ML estimates for materials that may not exist.

Mg–Ti–Zr–O glass (20 at.% Mg, 14 at.% Ti, 6 at.% Zr and 60 at.% O) by ML-r2SCAN with HSE06's shift (remark: a learned potential made the glass; this method failed a lab check) → predicted Tauc gap 4.45 eV
GeSb2Te2 glass by ML-r2SCAN with HSE06's shift (remark: a learned potential made the glass; this method failed a lab check) → predicted Tauc gap 0.35 eV
amorphous Hf55Zr26Bi19 oxide by ML-r2SCAN with HSE06's shift (remark: a learned potential made the glass; this method failed a lab check) → predicted Tauc gap 4.24 eV
SiAsSe glass (atomic ratio Si:As:Se = 6:37:57) by ML-r2SCAN with HSE06's shift (remark: a learned potential made the glass; this method failed a lab check) → predicted Tauc gap 1.64 eV
GeTeSe glass (atomic ratio Ge:Te:Se = 21:10:69) by ML-r2SCAN with HSE06's shift (remark: a learned potential made the glass; this method failed a lab check) → predicted Tauc gap 1.51 eV
Ta–In–Ti–O glass (21.6 at.% Ta, 4.6 at.% In, 4.3 at.% Ti and 69.5 at.% O) by ML-r2SCAN with HSE06's shift (remark: a learned potential made the glass; this method failed a lab check) → predicted Tauc gap 4.42 eV
Si–B–O–N glass (33.7 at.% Si, 2.1 at.% B, 51.3 at.% O and 12.8 at.% N) by ML-r2SCAN with HSE06's shift (remark: a learned potential made the glass; this method failed a lab check) → predicted Tauc gap 5.79 eV
amorphous P92Ti8 oxide by ML-r2SCAN with HSE06's shift (remark: a learned potential made the glass; this method failed a lab check) → predicted Tauc gap 4.54 eV
amorphous Si41Sc34Ta20Pb5 oxide by ML-r2SCAN with HSE06's shift (remark: a learned potential made the glass; this method failed a lab check) → predicted Tauc gap 5.19 eV
Si–B–Ca–O–N glass (28.7 at.% Si, 5.7 at.% B, 1.4 at.% Ca, 57.7 at.% O and 6.4 at.% N) by ML-r2SCAN with HSE06's shift (remark: a learned potential made the glass; this method failed a lab check) → predicted Tauc gap 6.42 eV
amorphous S12Ge27Ga14Se47 by ML-r2SCAN with HSE06's shift (remark: a learned potential made the glass; this method failed a lab check) → predicted Tauc gap 1.31 eV
amorphous Si85Bi15 oxide by ML-r2SCAN with HSE06's shift (remark: a learned potential made the glass; this method failed a lab check) → predicted Tauc gap 5.15 eV
amorphous Al47Hf47Ta6 oxide by ML-r2SCAN with HSE06's shift (remark: a learned potential made the glass; this method failed a lab check) → predicted Tauc gap 5.32 eV
Si–Zr–Ta–O–N glass (28.2 at.% Si, 7.5 at.% Zr, 1.9 at.% Ta, 34.9 at.% O and 27.5 at.% N) by ML-r2SCAN with HSE06's shift (remark: a learned potential made the glass; this method failed a lab check) → predicted Tauc gap 3.75 eV
AsSeS glass (atomic ratio As:Se:S = 8:70:22) by ML-r2SCAN with HSE06's shift (remark: a learned potential made the glass; this method failed a lab check) → predicted Tauc gap 1.61 eV
amorphous Al42Hf39Y19 oxide by ML-r2SCAN with HSE06's shift (remark: a learned potential made the glass; this method failed a lab check) → predicted Tauc gap 5.74 eV
Hf–Al–Y–O glass (13.1 at.% Hf, 12.3 at.% Al, 12 at.% Y and 62.6 at.% O) by ML-r2SCAN with HSE06's shift (remark: a learned potential made the glass; this method failed a lab check) → predicted Tauc gap 5.68 eV
Al–Zn–O–N glass (41.6 at.% Al, 3.1 at.% Zn, 34.8 at.% O and 20.5 at.% N) by ML-r2SCAN with HSE06's shift (remark: a learned potential made the glass; this method failed a lab check) → predicted Tauc gap 4.10 eV
amorphous Ge5O84Te11 by ML-r2SCAN with HSE06's shift (remark: a learned potential made the glass; this method failed a lab check) → predicted Tauc gap 3.91 eV
Hf–Zr–O–N glass (25.2 at.% Hf, 16.1 at.% Zr, 10.6 at.% O and 48.1 at.% N) by ML-r2SCAN with HSE06's shift (remark: a learned potential made the glass; this method failed a lab check) → predicted Tauc gap 2.73 eV
SbS glass (atomic ratio Sb:S = 8:92) by ML-r2SCAN with HSE06's shift (remark: a learned potential made the glass; this method failed a lab check) → predicted Tauc gap 2.19 eV
amorphous Si81Lu19 oxynitride with 72% N by ML-r2SCAN with HSE06's shift (remark: a learned potential made the glass; this method failed a lab check) → predicted Tauc gap 4.48 eV
amorphous Al60Si22Hf18 oxynitride with 22% N by ML-r2SCAN with HSE06's shift (remark: a learned potential made the glass; this method failed a lab check) → predicted Tauc gap 4.78 eV
amorphous Ti80Pb10Ta10 oxide by ML-r2SCAN with HSE06's shift (remark: a learned potential made the glass; this method failed a lab check) → predicted Tauc gap 3.89 eV